orthorhombic IrLa2Ge3 (Fddd), neutral missing La atom (v(La)), lanthanum chemical potential at its upper limit
functional: ML-r2SCAN+rVV10
formation energy: 5.03 eV

hexagonal BZr4N3 (P63/mmc), neutral missing B atom (v(B)), boron chemical potential at its upper limit
functional: ML-r2SCAN
formation energy: 1.28 eV

orthorhombic AlGa2N3 (Cmc21), neutral missing N atom (v(N)), nitrogen chemical potential at its upper limit
functional: ML-r2SCAN
formation energy: 4.58 eV

monoclinic ZnPt3Na4 (Pm), neutral missing Na atom (v(Na)), sodium chemical potential at its upper limit
functional: ML-r2SCAN
formation energy: 1.05 eV

cubic Sn5Sr3S12 (Ia-3d), neutral missing Sn atom (v(Sn)), tin chemical potential at its upper limit
functional: ML-r2SCAN+rVV10
formation energy: 0.81 eV

Dy2O2IBr (P4mm), neutral O vacancy, O-rich
functional: ML-r2SCAN+rVV10
formation energy: 7.05 eV

monoclinic MnTaSi2 (P21), neutral missing Ta atom (v(Ta)), tantalum chemical potential at its upper limit
functional: ML-r2SCAN
formation energy: 2.75 eV

cubic InNi3C (Pm-3m), neutral missing C atom (v(C)), carbon chemical potential at its upper limit
functional: ML-r2SCAN
formation energy: -0.65 eV

Sr2Pd6Zn3 (R-3c), neutral Zn vacancy, Zn-rich
functional: ML-r2SCAN
formation energy: 1.74 eV

orthorhombic thallium metavanadate (Pnma), neutral missing Tl atom (Va(Tl)), thallium chemical potential at its upper limit
functional: ML-r2SCAN+U
formation energy: 2.85 eV

monoclinic Mn3Zn2O8 (C2/m), neutral missing O atom (v(O)), oxygen chemical potential at its upper limit
functional: ML-r2SCAN+U
formation energy: 3.06 eV

orthorhombic Ga2CdY (Pnma), neutral missing Y atom (v(Y)), yttrium chemical potential at its upper limit
functional: ML-r2SCAN
formation energy: 3.09 eV

CsYb3Se4 (P63/mmc), neutral Se vacancy, Se-rich
functional: ML-r2SCAN+rVV10
formation energy: 4.64 eV

tetragonal Al2Ni2La (P4/nmm), neutral missing Al atom (v(Al)), aluminum chemical potential at its upper limit
functional: ML-r2SCAN
formation energy: 2.06 eV

monoclinic Co3Ni7Li10O20 (C2/m), neutral missing Li atom (v(Li)), lithium chemical potential at its upper limit
functional: ML-r2SCAN+U
formation energy: 3.68 eV

tetragonal AlZn2CuS4 (I-42m), neutral missing S atom (v(S)), sulfur chemical potential at its upper limit
functional: ML-r2SCAN
formation energy: 3.88 eV